Surrogate-model predictions for materials that may not exist (not simulated directly):

When TeY2Ge4 (I4/mmm) is calculated with ML-r2SCAN, the shear modulus is 34.5 GPa.